Estimated by a model fitted to DFT

Hf5Te4(100)/Ru(10-10) was studied in estimated r2SCAN+rVV10, where its work of separation per unit area equals 2.64 J/m^2.
Co2Si(100)/MoC(10-10) was studied in estimated r2SCAN+rVV10, where its work of separation per unit area equals 4.96 J/m^2.
YSi(010)/Nb3Te4(10-10) was studied in estimated r2SCAN+rVV10, where its work of separation per unit area equals 1.84 J/m^2.
CaI2(0001)/Li3N(10-10) was studied in estimated r2SCAN+rVV10, where its work of separation per unit area equals 0.23 J/m^2.
Within estimated r2SCAN+rVV10, CdF2(111)/YOF(01-12) is found to have a work of separation per unit area of 1.63 J/m^2.
Within estimated r2SCAN+rVV10, Pm-3m RbAu(110) on Fd-3m CoCr2O4(110) is found to have a work of separation per unit area of 1.27 J/m^2.
Y3Ge5(011)/rhombohedral Al2O3(11-23) was studied in estimated r2SCAN+rVV10 (remark: this method failed a lab check: work of separation), where its work of separation per unit area equals 1.65 J/m^2.
Within estimated r2SCAN+rVV10, AlB2-type YSi2(10-10)/TaO2(110) is found to have a work of separation per unit area of 1.28 J/m^2.
Within estimated r2SCAN+rVV10, Ti2AlC(0001)/CuSe2(010) is found to have a work of separation per unit area of 3.97 J/m^2.
C2/m Nb2Se(001) on R-3m RbPrSe2(10-11) was studied in estimated r2SCAN+rVV10 (remark: this method failed a lab check: work of separation), where its work of separation per unit area equals 0.46 J/m^2.
Within estimated r2SCAN+rVV10, ZnO(11-20)/cubic GaN(110) is found to have a work of separation per unit area of 2.01 J/m^2.
MgPd(100)/Ti3AlC2(0001) was studied in estimated r2SCAN+rVV10, where its work of separation per unit area equals 4.08 J/m^2.